Estimates for ideal, clean interfaces

| Compound | Theory | Remark | Result |
|---|---|---|---|
| nickel disilicide (111) (Fm-3m)/tungsten carbide (10-10) (P-6m2) interface | ML-predicted r2SCAN+rVV10 | - | work per unit area to separate the interface into two free surfaces 2.84 J/m2 |
| interface between beryllium(0001) and molybdenum dioxide (100) | ML-predicted r2SCAN+rVV10 | this method has passed no lab check, and failed one on pairs that react | reversible work per unit area to separate the interface into two free surfaces 1.99 J/m2 |
| Cmcm V2B3(010) on R-3m RbPrSe2(0001) | ML-predicted r2SCAN+rVV10 | this method failed a lab check: work of separation | work per unit area to separate the interface into two free surfaces 0.43 J/m2 |
| Pm-3m Ti3InN(111) on P63/mmc Tc(0001) | ML-predicted r2SCAN+rVV10 | - | work per unit area to separate the interface into two free surfaces 4.7 J/m2 |
| Pm-3m KHgF3(100) on Immm Na2PtO2(010) | ML-predicted r2SCAN+rVV10 | - | work per unit area to separate the interface into two free surfaces 1.94 J/m2 |
| gallium phosphate (0001) (P3121)/gallium selenide (0001) (P63/mmc) interface | ML-predicted r2SCAN+rVV10 | - | work per unit area to separate the interface into two free surfaces 0.33 J/m2 |
| Pm-3n V3Sn(111) on Im-3m Mo(111) | ML-predicted r2SCAN+rVV10 | - | work per unit area to separate the interface into two free surfaces 5.03 J/m2 |
| dimolybdenum nitride (101) (I41/amd)/MgAu(110) (Pm-3m) interface | ML-predicted r2SCAN+rVV10 | - | work per unit area to separate the interface into two free surfaces 2.91 J/m2 |
| dirhodium phosphide (100) (Fm-3m)/SrPd5(0001) (P6/mmm) interface | ML-predicted r2SCAN+rVV10 | - | work per unit area to separate the interface into two free surfaces 3.53 J/m2 |
| P42/mnm IrO2(110) on Pnma YCuS2(100) | ML-predicted r2SCAN+rVV10 | this method failed a lab check: work of separation | work per unit area to separate the interface into two free surfaces 2.42 J/m2 |
| Fm-3m Cu(111) on P-421m BaSe3(101) | ML-predicted r2SCAN+rVV10 | this method failed a lab check: work of separation | work per unit area to separate the interface into two free surfaces 1.14 J/m2 |
| NaHoS2(10-14) (R-3m)/zinc tin arsenide (110) (I-42d) interface | ML-predicted r2SCAN+rVV10 | - | work per unit area to separate the interface into two free surfaces 0.58 J/m2 |